amorphous 31.4P2O5–22.9Ga2O3–30.5GeO2–15.3Al2O3 (mol%) by ML-r2SCAN (remark: a learned potential made the glass) -> total dielectric constant (electronic + ionic) 6.11
amorphous 78Ga2O3–22Sc2O3 (mol%) by ML-r2SCAN (remark: a learned potential made the glass) -> total dielectric constant (electronic + ionic) 12.8